Task: estimate the ML-r²SCAN result for Ag4In3 in I4/mmm.
Answer: small-sphere absorption in water over the 400–700 nm range 9.9 μm²/μm³

Task: estimate the ML-r²SCAN result for MgNi2Si2 in Cmcm.
Answer: small-sphere absorption in water over the 400–700 nm range 17.3 μm²/μm³

Q: What does ML-r²SCAN give for Al3CuRu2 in P-3m1?
A: The small-sphere absorption in water over the 400–700 nm range is 18.2 μm²/μm³.

Task: estimate the ML-r²SCAN result for Ti8Mo3 in C2/m.
Answer: small-sphere absorption in water over the 400–700 nm range 11.4 μm²/μm³

Q: What does ML-r²SCAN give for Ba8Ag6P3Pd2Rh4Au in P-4m2?
A: The small-sphere absorption in water over the 400–700 nm range is 21.0 μm²/μm³.

Task: estimate the ML-r²SCAN result for AlTi2HfN in P4/mmm.
Answer: small-sphere absorption in water over the 400–700 nm range 11.5 μm²/μm³

Q: What does ML-r²SCAN give for TeCu6Zn in P4/mmm?
A: The small-sphere absorption in water over the 400–700 nm range is 21.3 μm²/μm³.

Task: estimate the ML-r²SCAN result for ErNi3In6 in Pmmn.
Answer: small-sphere absorption in water over the 400–700 nm range 12.5 μm²/μm³

Task: estimate the ML-r²SCAN result for Pd4Cu3TiSr4 in P4/mmm.
Answer: small-sphere absorption in water over the 400–700 nm range 24.3 μm²/μm³

Task: estimate the ML-r²SCAN result for AlSrO3 in I4/mcm.
Answer: small-sphere absorption in water over the 400–700 nm range 7.34 μm²/μm³

Task: estimate the ML-r²SCAN+rVV10 result for BiIn2La2Sb3 in Pm.
Answer: small-sphere absorption in water over the 400–700 nm range 12.0 μm²/μm³

Q: What does ML-r²SCAN give for GaIn2Mg4 in Immm?
A: The small-sphere absorption in water over the 400–700 nm range is 6.53 μm²/μm³.

Q: What does ML-r²SCAN give for Sn5Ni3In2Mg2Er3 in P-62m?
A: The small-sphere absorption in water over the 400–700 nm range is 12.0 μm²/μm³.

Q: What does ML-r²SCAN give for Zr3LaIr2ZnGa2 in Amm2?
A: The small-sphere absorption in water over the 400–700 nm range is 13.0 μm²/μm³.

Q: What does ML-r²SCAN give for Lu2Ac3H10 in R3?
A: The small-sphere absorption in water over the 400–700 nm range is 11.5 μm²/μm³.

Q: What does ML-r²SCAN+rVV10 give for Bi2SnBe in P4/nmm?
A: The small-sphere absorption in water over the 400–700 nm range is 10.0 μm²/μm³.